Be₃ReO₂(OH)N₂ [Cm, No. 8] | ML-HSE06 | predicted band gap E_g: 2.3 eV
CrCoGe [Pnma] | ML-HSE06 | predicted band gap E_g: 0.0 eV
potassium silver phosphide KAgP₆ [P1, No. 1] | ML-HSE06 | predicted band gap E_g: 1.7 eV
aluminium tantalate (AlTaO₄) [Cmmm, No. 65] | ML-DD-RSH-CAM with spin-orbit coupling | predicted band gap E_g: 4.7 eV
Na3SiP3O9N [P213] | ML-HSE06 | predicted band gap E_g: 5.8 eV
Ca₂Ag₂ZnO₂Se₂ [I4/mmm, No. 139] | ML-HSE06 | predicted band gap E_g: 1.4 eV
potassium sodium lead oxide K₇NaPb₈O₁₂ [P3̄, No. 147] | ML-GW (G0W0 from r2SCAN) | predicted band gap E_g: 3.0 eV
lithium copper boride LiCu₃B₆₀ [I2₁2₁2₁, No. 24] | ML-HSE06 | predicted band gap E_g: 1.3 eV
Y10CrSi4O26 [P-1] | ML-HSE06 | predicted band gap E_g: 2.6 eV
potassium tetrachlorogallate (KGaCl₄) [Pnma, No. 62] | ML-HSE06 | predicted band gap E_g: 6.1 eV
sodium cadmium tin selenide Na₂CdSnSe₄ [I4̄2m, No. 121] | ML-HSE06 | predicted band gap E_g: 2.1 eV
CuMgWMoO₈ [P1̄, No. 2] | ML-HSE06 | predicted band gap E_g: 3.5 eV
Ac4Si3 [I-43d] | ML-HSE06 | predicted band gap E_g: 0.0 eV
Sc₃O₄Br [P2₁/m, No. 11] | ML-HSE06 | predicted band gap E_g: 5.2 eV
Th3Si2Se [Immm] | ML-HSE06 with spin-orbit coupling | predicted band gap E_g: 0.0 eV
iron gallium chloride FeGaCl₅ [C2/c, No. 15] | an ML model of an optimally tuned hybrid with spin-orbit coupling | predicted band gap E_g: 5.0 eV
Pt2Au [P3m1] | ML-HSE06 | predicted band gap E_g: 0.0 eV
magnesium hafnium nitride MgHf₄N₅ [I4/m, No. 87] | ML-HSE06 | predicted band gap E_g: 0.0 eV
Ba-Ca-Zn compound Ba₄CaZn₅ [P4/mmm, No. 123] | ML-HSE06 | predicted band gap E_g: 0.0 eV
MnVGaNiSb [I4mm, No. 107] | ML-HSE06 | predicted band gap E_g: 0.0 eV
Ca2Si3O8 [C2/m] | ML-DD-RSH-CAM with spin-orbit coupling | predicted band gap E_g: 8.7 eV
magnesium germanium nitride (MgGeN₂) [I4̄2d, No. 122] | ML-G0W0 with spin-orbit coupling | predicted band gap E_g: 4.4 eV
aluminum oxide hydroxide (AlO(OH)) [C2/m, No. 12] | ML-HSE06 | predicted band gap E_g: 7.1 eV
potassium scandium sulfide KSc₅S₈ [F4̄3m, No. 216] | ML-GW (G0W0 from r2SCAN) | predicted band gap E_g: 3.4 eV